compound; space group; system; theory; remark; result
Ga5Mg; I4/mcm; -; ML-r2SCAN; -; 633 nm reflectance 84.7 %
GaIn4Sb5; Imm2; -; ML-r2SCAN+rVV10 shifted to the HSE06 gap; -; static refractive index n(0) 3.86
Bi2CoSnO6; C2/c; -; ML-r2SCAN+U+rVV10; -; magnetization 0.002 T
tetragonal CuGaSe2 (110)/ε-GaSe (0001) stack; -; -; ML-r2SCAN+rVV10 with HSE06 band edges; -; CBO (CuGaSe2 relative to GaSe) -0.52 eV
SrPd5Si2; Immm; -; ML-r2SCAN; -; solar energy absorption of an opaque layer 39.6 %
La2Co3NiP4; Cm; -; ML-r2SCAN; -; C12 60 GPa
NaLi4Hf4Ag3O12; Cc; -; ML-r2SCAN; -; splitting of the top two valence bands 0.009 eV
BaSrCa4Bi2N2; Pbam; at 300 K; ML-r2SCAN; -; frequency at which the normalised accumulated lattice thermal conductivity reaches 50% 54.1 cm^-1
In6GeF12; R-3; -; ML-r2SCAN; -; ν 0.368
Ba(BF4)F; Amm2; -; ML-r2SCAN; -; electron polaron stabilization energy 221 meV
CsRbLa2W4O16; C2/m; -; ML-r2SCAN; -; reflectivity below the band gap 0.105
ScNbPd10; Pmmm; -; ML-r2SCAN; -; imaginary part of the dielectric function at 633 nm 33.1
Pb2ScUS6; P2_1/c; -; ML-r2SCAN; -; electron polaron stabilization energy 96 meV
CaMn2Co2P12; Immm; -; ML-r2SCAN; -; mean ε2 over 800–2500 nm (interband only, no Drude term) 7.9
InTiCuF6; I4; -; ML-r2SCAN+U+rVV10; -; C12 27 GPa
Rb3GdAs2O6; P-3m1; -; ML-r2SCAN; -; electron mass parallel to the c-axis 2.37 m_e
MoMn4SiC; Cmc2_1; -; ML-r2SCAN; -; ε_2 at 5 eV excluding the intraband (Drude) term 10.2
Rb6IBr5; C2/m; -; ML-r2SCAN with spin–orbit coupling; -; spin splitting of the conduction band 0.0 meV
BaPtV2O8; C2/m; interstitial platinum; ML-r2SCAN with HSE06 band edges; further charges may be stable; (0/1-) thermodynamic transition level below the conduction band edge 0.86 eV
Mg2InLiN; P2_1/m; -; ML-r2SCAN+rVV10; -; ε_1 at 633 nm -1.5
Cu5Ge; R32; -; ML-r2SCAN; -; ε_2 at 0.75 eV excluding the intraband (Drude) term 63
NiCoY4S8; F-43m; -; ML-r2SCAN; -; vibrational contribution to the free energy at 600 K -132 meV atom⁻¹
CuV2Se4; Cmm2; -; ML-PBEsol; -; mass density 6.21 g cm⁻³
NaSr3Sb2H; Cmc2_1; -; ML-r2SCAN+rVV10; -; ΔE_f with SOC -1.03 eV/atom
In3Fe4Si4Ni; P4/nmm; -; ML-PBEsol; -; magnetization 0.019 T
CaAg2ZrF8; Pmmm; -; ML-r2SCAN; -; band gap pressure coefficient -10 meV/GPa
Ca6PtGa5; Cmmm; -; ML-r2SCAN; -; mean ε2 over 800–2500 nm (interband only, no Drude term) 27.6
CaCuGa2; Cmcm; -; ML-r2SCAN; -; ε_2 at 1 eV excluding the intraband (Drude) term 28.1
BaAg(NO3)F2; P-31m; at 300 K; ML-r2SCAN; -; thermal diffusivity of the lattice 0.45 mm²/s
CdGaCu7S4; Im-3m; -; ML-r2SCAN; -; ε_2 at 5 eV excluding the intraband (Drude) term 7.46
ZrCuGa5; P4/mmm; -; ML-r2SCAN; -; lightness (L*) 83.2
CrTe2(100) surface; Amm2; -; ML-r2SCAN+rVV10; -; tensile surface stress τ averaged over in-plane directions 0.41 N/m